Machine-learning estimates, not calculations

C (space group Fd-3m), As on C's site next to K on C's site by estimated HSE06 (remark: shallow levels aren't counted) -> transition level ε(2+/+) measured from the VBM 0.17 eV
zincblende zinc monosulfide, I–vacancy pair moving on the S sublattice, singly positive by ML-r2SCAN -> migration barrier 2.6 eV
monoclinic gallium sesquioxide, substitutional Cu impurity at the Ga site complexed with a substitutional Be impurity at the Ga site (Cu(Ga)–Be(Ga)) by ML-predicted HSE06 (remark: shallow levels aren't counted) -> transition level ε(-/2-) measured down from the CBM 2.05 eV
elemental silicon, interstitial K complexed with Pd on a lattice site (K(i)–Pd(Si)) by ML-estimated HSE06 -> Eb for n-type limit, EF = Ec (positive if bound) 0.76 eV